{"formula": "ScPt(110)/cubic C(100)", "xc": "ML-r2SCAN+rVV10", "remark": "this method failed a lab check", "separation work [J/m2]": 3.85}
{"formula": "CaMo6Se8", "sg": "R-3", "xc": "ML-r2SCAN+rVV10", "bulk modulus B [GPa]": 63}
{"formula": "trigonal ZrS2 (zirconium(IV) sulfide)", "sg": "#164", "case": "Al atom occupying a Zr lattice site", "xc": "an ML model of the study of a defect (r2SCAN+rVV10, against HSE06's band edges)", "remark": "further charges may be stable", "defect formation enthalpy at mid-gap E_F under the growth conditions most favourable to the defect [eV]": 1.00}
{"formula": "PdRu5Sn8", "sg": "F-43m", "xc": "ML-r²SCAN", "bulk modulus B [GPa]": 130}
{"formula": "CdSe(10-10) covered by ScIr2", "xc": "ML-r2SCAN with HSE06 band edges", "remark": "this method failed a lab check", "n-type barrier height [eV]": -0.25}
{"formula": "monoclinic Cs(WO2)2(C2O4)2(OH)·H2O", "sg": "#11", "xc": "ML-r²SCAN", "estimated band gap E_g [eV]": 3.18}
{"formula": "LiMgBeInTe4", "sg": "I-4", "case": "at 300 K", "xc": "ML-r2SCAN+rVV10", "lattice thermal conductivity κ_pure of isotopically pure material [W/m-K]": 6.8}
{"formula": "orthorhombic In2 N4 Si1 Zn1 (110)", "sg": "#31", "xc": "ML-r²SCAN", "CO adsorption energy (r2SCAN) [eV]": -1.07}
{"formula": "β-Al1.25Ga0.75O3/β-Al0.75Ga1.25O3 on β-Ga2O3(001)", "xc": "an ML model of a dielectric-dependent hybrid+SOC", "remark": "this method failed a lab check", "conduction band offset of the second layer with respect to the first layer [eV]": -0.47}
{"formula": "monoclinic As2 Ga18 O3 P4", "sg": "#12", "xc": "ML-r²SCAN", "bulk modulus B [GPa]": 70}
{"formula": "I4/mcm W2B(101) on Pm-3m CoGa(110)", "xc": "ML-r2SCAN+rVV10", "remark": "this method failed a lab check", "separation work [J/m2]": 4.26}
{"formula": "In3Fe2Co4Ni3", "sg": "P3", "case": "(0001) surface", "xc": "ML-r²SCAN", "workfunction [eV]": 4.39}